Surrogate-model predictions for known or invented materials (not calculations)

With ML-r²SCAN+U, we obtain for ScLaWO6 (P-31c) (at 300 K) a percent of lattice heat conduction due to interband phonon tunneling of 14. Calculations on HoTaSi2O8 (I-4m2) (at 300 K) with ML-r²SCAN yield a percent of lattice heat conduction due to interband phonon tunneling of 2.